A fitted model's guesses for known or invented materials (not simulated directly):

When F on O's site in Pb2Ti3O8 (C2/m) is calculated with an ML model of the study of a defect (r2SCAN+rVV10, against HSE06's band edges) (remark: further charges may be stable), the E_form (mid-gap Fermi level, growth conditions favoring the defect) is -0.25 eV.
We ran ML-r2SCAN with HSE06 band edges on N on O's site in PbZr3O8 (I-42m) (in the growth that favours it most) (remark: further charges may be stable) and found that its formation energy (EF = Eg/2) is 4.02 eV.
We ran ML-r2SCAN with HSE06 band edges on a vacancy on the gallium sublattice in Ga2 K2 O7 Sb2 (No. 147) (in the growth limit that most favours this defect) (remark: further charges may be stable) and found that its formation energy (EF = Eg/2) is 4.24 eV.
We ran ML-r2SCAN with HSE06 band edges on the oxygen self-interstitial in ordered Hf0.75Ti0.25O2 (No. 2) (in the growth limit that most favours this defect) (remark: further charges may be stable) and found that its formation energy (EF = Eg/2) is 2.56 eV.
When substitutional lithium on the zinc site in CZGeSe (Cu2ZnGeSe4) (No. 121) (in the growth limit that most favours this defect) is calculated with ML-r2SCAN with HSE06 band edges (remark: further charges may be stable), the formation energy (EF = Eg/2) is 0.16 eV.
We ran ML-r2SCAN+rVV10 with HSE06 band edges on a vacancy on the lithium sublattice in Be1 Li2 S2 (No. 72) (in the growth limit that most favours this defect) (remark: further charges may be stable) and found that its formation energy (EF = Eg/2) is -0.34 eV.
When substitutional beryllium on the aluminum site in 3C-aluminium nitride (in the growth limit that most favours this defect) is calculated with ML-r2SCAN with HSE06 band edges (remark: further charges may be stable), the formation energy (EF = Eg/2) is 1.66 eV.
We ran ML-r2SCAN with HSE06 band edges on a scandium-on-copper antisite in Cu1 S3 Sb1 Sc1 (No. 19) (in the growth limit that most favours this defect) (remark: further charges may be stable) and found that its formation energy (EF = Eg/2) is 1.82 eV.
We ran ML-r2SCAN+rVV10 with HSE06 band edges on Y on Ca's site in CaAl2Te4 (P4/nbm) (in the growth that favours it most) (remark: further charges may be stable) and found that its formation energy (EF = Eg/2) is 0.23 eV.
When Al on Sb's site in IrSb2 (P21/c) (in the growth that favours it most) is calculated with ML-r2SCAN with HSE06 band edges (remark: further charges may be stable), the formation energy (EF = Eg/2) is 1.05 eV.
When Sb on Te's site in MgInGaTe4 (I-4) is calculated with an ML model of the study of a defect (r2SCAN+rVV10, against HSE06's band edges) (remark: further charges may be stable), the E_form (mid-gap Fermi level, growth conditions favoring the defect) is 0.99 eV.
When an interstitial barium atom in Al1 In1 O4 Zn1 (No. 63) is calculated with an ML model of the study of a defect (r2SCAN, against HSE06's band edges, with one trapped carrier's self-interaction removed) (remark: further charges may be stable), the E_form (mid-gap Fermi level, growth conditions favoring the defect) is 4.29 eV.
When interstitial C in C10H9NO6Zn (P-1) (in the growth that favours it most) is calculated with ML-r2SCAN with HSE06 band edges (remark: further charges may be stable), the formation energy (EF = Eg/2) is 3.50 eV.
When Ba vacancy in Ba2Ti3O8 (P4bm) (in the growth that favours it most) is calculated with ML-r2SCAN with HSE06 band edges (remark: further charges may be stable), the formation energy (EF = Eg/2) is 1.34 eV.
When an interstitial sodium atom in Cu2 S2 Se1 Si1 (No. 36) is calculated with an ML model of the study of a defect (r2SCAN, against HSE06's band edges) (remark: further charges may be stable), the E_form (mid-gap Fermi level, growth conditions favoring the defect) is 2.16 eV.
We ran ML-r2SCAN with HSE06 band edges on Zn vacancy in ZnSiAs2 (I-42d) (in the growth that favours it most) (remark: further charges may be stable) and found that its formation energy (EF = Eg/2) is 0.82 eV.